Predictions of a model fitted to DFT for known or invented materials (not first-principles results):

monoclinic gallium aluminum iridium sulfide (Ga2AlIrS6) [P21/m], (100)-oriented surface
functional: ML-r2SCAN
IP: 5.79 eV

Al0.52Y0.29Si0.19O1.59 glass
functional: ML-r2SCAN
remark: a learned potential made the glass
ΔE_f: -3.30 eV/atom

rhombohedral Bi [R-3m], iridium dissolved at low concentration
functional: ML-r²SCAN+rVV10
impurity solution energy relative to its pure element: 1.92 eV

P2S3 [P21/m]
functional: ML-GW (G₀W₀@r²SCAN)
estimated band-gap energy: 3.64 eV

triclinic rhodium gallium arsenide (Rh2GaAs) [P1]
functional: ML-r2SCAN
plasma frequency ω_p: 1.88 eV

tetragonal Cu2CF [I41/amd]
functional: ML-r2SCAN
bulk elastic modulus: 115 GPa

monoclinic radium tantalum oxide (Ra3Ta2O8) [C2/c]
functional: ML-r2SCAN
static relative permittivity: 13.7

orthorhombic strontium nickel rhenium oxide (SrNiReO6) [Pna21], calculated at 300 K
functional: ML-r²SCAN+U
κ_lat without phonon-isotope scattering: 2.77 W m⁻¹ K⁻¹